Surrogate-model predictions for real and hypothetical materials (not first-principles results).

[ML-r2SCAN+rVV10 with HSE06 band edges] rhombohedral BaTiO3 (11-20)/MgGeAs2 (101) interface: valence offset (film less substrate) = -3.1 eV
[ML-r2SCAN0] C13H18BrNO2 (P21): energy of formation = -0.2 eV/atom
[ML-r2SCAN+rVV10] 2L-ScSI (remark: this method failed a lab check): work of separation = 0.22 J/m²
[ML-r2SCAN with HSE06 band edges] Ta5Si3/InGaP2 (110) stack (remark: this method failed a lab check): electron barrier = 0.8 eV